amorphous Si79Mg21 oxynitride with 29% N; an ML model of a learned potential; density (d) 2.62 g/cm³
Na₁₄Al₄O₁₃ in P2₁/c; ML-HSE06, on the structure from r2SCAN; electronic contribution to the dielectric constant 2.43
Ni4CuZn7 in P-1; ML-r2SCAN; electrical resistivity at 300 K 8.5 μΩ cm
glassy La₀.₇₇Zr₀.₂₃O₀.₄₉₇N₀.₇₄₅; ML-r2SCAN+rVV10 (remark: a learned potential made the glass); formation energy per atom (E_form) -2.35 eV atom⁻¹